Machine-learning estimates, not calculations

ML-predicted HSE06 gives the first-neighbour pair formed by interstitial Hf and substitutional La on the Hf site in HfO2 (space group Pca21) a binding energy with pair and constituents neutral of 4.57 eV.
surrogate HSE06 predicts that the S_O-Zr_Cu pair in cuprite (Cu2O) has an energy lowering upon pairing, S_O(0) + Zr_Cu(-1) → S_O–Zr_Cu(-1) of 0.06 eV.
ML-predicted HSE06 gives Sb on C's site next to interstitial Be in 4H-SiC a binding energy evaluated at mid-gap of -0.37 eV.
ML-HSE06 gives one N atom in an interstitial position next to a vacant Ga site in wurtzite GaN a binding energy (attraction positive) for v_Ga(-1) + N_i(+1) → v_Ga–N_i(0) of 4.23 eV.
surrogate HSE06 gives Zn on B's site next to interstitial Ni in cubic BN a complex binding energy, Zn_B(-1) + Ni_i(+1) → Zn_B–Ni_i(0) of 1.39 eV.
estimated HSE06 predicts that a nearest-neighbor pair of Ta at an Al site and substitutional O on the N sublattice in wurtzite AlN (space group P63mc) has a complex binding energy for total charge +3 of -1.51 eV.
ML-predicted HSE06 predicts that the Na interstitial adjacent to Al substituting for Si in sinoite (Si2N2O) has a binding energy (positive if they attract) (Al_Si(0) + Na_i(+1) → Al_Si–Na_i(+1)) of 0.39 eV.
surrogate HSE06 gives P substituting for Ga and the H interstitial on neighbouring sites in β-Ga2O3 (space group C2/m) a binding energy in the neutral charge state of 0.85 eV.
ML-HSE06 gives Cl on As's site next to a vacancy of As in ZB GaAs a stabilization energy of the pair in Cl_As(+2) + v_As(+1) → Cl_As–v_As(+3) of -0.14 eV.
surrogate HSE06 predicts that Cd on Si's site next to interstitial Na in silicon has a binding energy (positive if they attract) (Cd_Si(0) + Na_i(+1) → Cd_Si–Na_i(+1)) of 0.44 eV.
ML-predicted HSE06 predicts that substitutional Ga on the Hf site directly beside Cu occupying one Zr site in Hf0.5Zr0.5O2 in hafnia's polar orthorhombic form, with Hf and Zr in alternate (001) planes has a pair binding energy at total charge -1 of 0.75 eV.
ML-predicted HSE06 gives B substituting for C adjacent to a single Cl interstitial in diamond a binding energy when E_F lies at the valence band's top of 2.04 eV.
estimated HSE06 gives the nearest-neighbour pair of one C atom in an interstitial position and substitutional Al on the Si site in α-quartz SiO2 a charge-conserving binding energy for Al_Si(-1) + C_i(+1) → Al_Si–C_i(0) of 1.53 eV.
estimated HSE06 gives a Hf atom occupying an Y site paired with substitutional Zn on the Y sublattice in bixbyite Y2O3 a binding energy of the neutral pair of 4.62 eV.
surrogate HSE06 predicts that a complex of Zn occupying one Mo site and the As-on-S substitution at nearest-neighbour separation in bulk 2H-MoS2 has a fixed-charge binding energy for As_S(-1) + Zn_Mo(-1) → As_S–Zn_Mo(-2) of 0.2 eV.
ML-estimated HSE06 predicts that C on the Se site next to a Se_i interstitial in bulk 2H-WSe2 has a neutral binding energy of 0.81 eV.
estimated HSE06 predicts that the nearest-neighbour configuration of substitutional Nb on the Zr site and In at a site normally held by Zr in monoclinic ZrO2 has a binding energy (positive if they attract) (between neutral defects) of 3.5 eV.
ML-estimated HSE06 gives niobium on the tin site beside an arsenic atom occupying an oxygen site in rutile SnO2 an energy gain upon As_O(0) + Nb_Sn(+1) → As_O–Nb_Sn(+1) of 0.35 eV.
surrogate HSE06 predicts that an extra Co atom between lattice sites directly beside an interstitial F atom in α-Al2O3 has a complex binding energy, Co_i(+3) + F_i(0) → Co_i–F_i(+3) of 0.39 eV.
estimated HSE06 predicts that a nearest-neighbor pair of gallium in place of one silicon atom and aluminum at a silicon site in β-Si3N4 has a complex binding energy, Al_Si(-1) + Ga_Si(-1) → Al_Si–Ga_Si(-2) of -0.74 eV.
ML-predicted HSE06 predicts that Ge substituting for B next to O on the As site in cubic BAs (space group F-43m) has a binding energy (Fermi level at mid-gap) of 1.26 eV.
ML-predicted HSE06 predicts that a complex of an Ag_Zn substitution and substitutional rhenium on the zinc sublattice in wurtzite ZnO (space group P63mc) has a binding energy associated with Ag_Zn(-1) + Re_Zn(+3) → Ag_Zn–Re_Zn(+2) of 1.47 eV.
ML-estimated HSE06 predicts that phosphorus in place of one germanium atom paired with interstitial potassium in diamond-cubic Ge (space group Fd-3m) has a pair binding energy at total charge 0 of 0.13 eV.
surrogate HSE06 predicts that Al at a site normally held by Ga as a nearest neighbour of the P-on-O substitution in crystalline InGaZnO4, with Ga and Zn ordered in rows has a binding energy (positive if they attract) (Al_Ga(0) + P_O(+1) → Al_Ga–P_O(+1)) of 0.08 eV.